Neural-network predictions for known or invented materials:

With ML-r2SCAN+rVV10 with HSE06 band edges, we obtain for Ir(111) on BeO(10−10) (wurtzite structure) an n-type Schottky barrier of 5.95 eV.

Calculations on the TiN(001)/MoO3(100) interface with ML-r2SCAN+rVV10 with HSE06 band edges yield an n-type Schottky barrier of 0.37 eV.